# Properties predicted by machine learning for possibly hypothetical materials

Calculations on TlAgAt₄ (001) in #14 (from the bulk band edges) with ML-DFT-HSE06 yield an IP of 5.8 eV.